| crystal | space group | functional | plasma energy in r2SCAN [eV] |
|---|---|---|---|
| trigonal Ga$_{2}$Pt$_{3}$Zn$_{4}$ | P-3m1 | ML-r2SCAN | 6.87 |